A machine-learned model estimated all of the following values to approximate the stated functional; they are not calculations or measurements. Some random noise has been added.

For S at an interstitial site at the plane of contact between Mo3Ga and Si(111) (remark: an idealized interface), we find the ML-predicted r2SCAN segregation energy to be about -3.2 eV.
Turning to a single Zn atom replacing Ge at the junction of Ag and Ge(110) (remark: an idealized interface), the ML-predicted r2SCAN segregation energy per dopant atom amounts to about -0.73 eV.
In the ML-predicted r2SCAN description of a single Mg atom replacing Si at the Yb (fcc)/Si(111) interface (remark: an idealized interface), the interfacial segregation energy (energy at the preferred interface site, taking the semiconductor interior as zero) is about -1.7 eV.
Property: best-site segregation energy (interface minus semiconductor interior); system: Te occupying one Ge site at the PdIn/Ge(001) interface (remark: an idealized interface); ML-predicted r2SCAN value: about -1.76 eV.
For the segregation energy (final minus initial energy as the dopant leaves the semiconductor interior for the best interface site) of a substitutional Sb atom in the interfacial region of Ga/Si(110) (remark: an idealized interface), ML-predicted r2SCAN yields -0.9 eV.
Within ML-predicted r2SCAN, the interface segregation energy (lowest-energy interface site minus semiconductor bulk site) for interstitial Au where Sc3In meets Si(110) (remark: an idealized interface) comes to about -1.7 eV.
For the ScNi/Si(001) heterointerface hosting a single F interstitial (remark: an idealized interface), we find the ML-predicted r2SCAN segregation energy to be -1.78 eV.
In ML-predicted r2SCAN, the best-site segregation energy (interface minus semiconductor interior) associated with an interstitial Au atom sitting between the amorphous In0.8Nb0.2O1.7 film and the Si(001) surface (remark: an idealized interface; a learned potential made the glass) is -2.25 eV.
When N at a site normally held by Ge at the plane of contact between Lu3Si5 and Ge(110) (remark: an idealized interface) is treated with ML-predicted r2SCAN, the energy of segregation (dopant at the optimal interface site minus dopant in the semiconductor) is -2.98 eV.
